BaZn₃Sb₃ (0001) (space group P6₃/m) / an ML model of the study of adsorption in HSE06 (starting from r2SCAN's structures) / energy of adsorption of COOH from the Heyd–Scuseria–Ernzerhof (HSE06) functional: -0.64 eV
Rh₃₆PtSn₂₃ (111) (space group Pm-3m) / ML-r2SCAN / r2SCAN Ead(CO): -2.30 eV
Cu₂GePt (001) (space group Pmmn) / ML-r2SCAN / r2SCAN Ead(OH): -0.01 eV
Y₂PNb (0001) (space group R-3m) / ML-RPBE / adsorption energy of CO calculated with the RPBE functional: -2.11 eV
DyHf3TaSi2B3 (space group R-3m), (10-14) surface / ML-RPBE / adsorption energy of CO calculated with the RPBE functional: -2.14 eV
Ba₂Ir₃Ni₅ (010) (space group Ibam) / ML-r2SCAN / ΔE_O* (r2SCAN): -0.76 eV
SmNi2Si (space group Pnma), (101) surface / ML-RPBE / RPBE-calculated hydrogen adsorption energy ΔE_H*: -0.69 eV
Sc₃AuAl₂ (130) (space group Cm) / ML-RPBE / adsorption energy of CO calculated with the RPBE functional: -1.97 eV